Rough figures, taken from calculations and perturbed at random

Crystal; System; Functional; Remark; Transition level above valence band (+6/+5) [eV]
monoclinic hafnium oxide; Li interstitial defect paired with N replacing O; approximate hybrid DFT (HSE06); "N_O–Li_i(+6) may not be converged; N_O–Li_i(+5) may not be converged"; 0.83